Crystal  Space group  Case  Functional  Remark  Result
P6/mmm NbB2(10-11) on Pbca PdS2(001)  -  -  ML-r2SCAN+rVV10 with HSE06 band edges  this method failed a lab check  n-type SBH 0.35 eV
ScMnCo  P1  (001) surface  ML-DFT (r2SCAN)  -  γ_surf 1.87 J m⁻²
Hg₂SiO₄  I4̄2d  (101)-oriented surface  ML-DFT-PBEsol  -  IP 6.61 eV
YAgS2  Imma  temperature: 300  ML-r2SCAN+rVV10  -  lattice contribution to the thermal conductivity at 300 K (directional average, single isotope per element, r2SCAN + BTE) 1.21 W/m·K
GaZr₂Zn  P4mm  (001)-oriented surface  an ML model of the study of adsorption in HSE06 (starting from r2SCAN's structures)  -  DFT-HSE06 adsorption energy of atomic oxygen -1.54 eV
Zr in the Ir matrix (T = 450 K)  -  -  ML-DFT (r2SCAN)  -  free energy change per solute atom on segregation from the bulk to grain boundaries -0.80 eV
La4ZnGa2Fe6Ni2  Cmcm  -  ML-DFT (r2SCAN)  -  ΔE_f -0.15 eV/atom
Sn₂Mg₃GeP₆  C222  -  ML-r2SCAN+rVV10  -  lattice contribution to the thermal conductivity at 300 K (directional average, single isotope per element, r2SCAN + BTE) 16.8 W/m·K
Ga₂Os  I4/mmm  -  ML-DFT (r2SCAN)  -  plasma frequency 1.29 eV
Li3P7  P212121  O on P's site  ML-r2SCAN with HSE06 band edges  further charges may be stable  trap level E_t − E_v (0/+) 0.97 eV
MnSSe₃·3H₂O  P2₁/c  -  ML-hybrid DFT (HSE06)  -  estimated band gap 2.71 eV
CaSi (calcium monosilicide)  Pnma  (210)-oriented surface  ML-r2SCAN+rVV10  -  E_vac − E_F 3.49 eV